Calculated results with some random noise added

When Ge at a site normally held by Ga in the first coordination shell of one O atom in an interstitial position in beta-Ga2O3 (space group C2/m) is calculated with approximate HSE06, the (+2/+1) level measured from the valence band maximum is 0.71 eV.
We ran approximate HSE06 on a nearest-neighbor pair of a V_C vacancy and substitutional B on the C sublattice in beta-SiC and found that its ε(0/-1) − E_V is 1.54 eV.
We ran approximate HSE06 on the nearest-neighbour pair of the Ga_Al substitutional defect and one C atom in place of a host O atom in α-Al2O3 and found that its binding energy with the Fermi level at mid-gap is 0.22 eV.
We ran approximate HSE06 on the nearest-neighbour configuration of one Ta atom in place of a host Hf atom and a single Zr vacancy in HfZrO4 (space group Pc) (an ordered alloy) (remark: Ta_Hf–v_Zr can rearrange into a lower defect) and found that its -3/-4 level below the conduction band minimum is 0.62 eV.
When C substituting for Ga paired with substitutional Cd on the Ga site at nearest-neighbour distance in α-GaN is calculated with approximate HSE06, the binding energy for E_F pinned at the conduction band's bottom is 1.25 eV.
When Ta on Hf's site next to interstitial H in monoclinic HfO2 (space group P21/c) is calculated with approximate HSE06, the complex binding energy for total charge +2 is 0.1 eV.
We ran approximate r2SCAN on the +2 state of Mo_i in ZrO2 (space group P21/c) (monoclinic, unpaired electrons: 2) (remark: In HSE06 the form with 0 unpaired electrons is 0.13 eV lower, and its own barrier is 3.35 eV) and found that its migration barrier (along [1 0 1]) is 2.49 eV.